A fitted model's guesses for known or invented materials (not calculations).

Q: What does ML-r²SCAN give for Sr₄N₂S (Cmcm)?
A: The bulk over shear modulus is 1.91.

Task: estimate the ML-r²SCAN result for Sc₉Ta₃CoIr₂Rh₁₂ (Cmme).
Answer: bulk over shear modulus 2.63

Task: estimate the ML-r²SCAN result for Ca₂AuGa₃ (Pmm2).
Answer: bulk over shear modulus 1.61

Q: What does ML-r²SCAN give for Lu₂Sc₄AlCoO₁₂ (P2₁/c)?
A: The bulk over shear modulus is 1.95.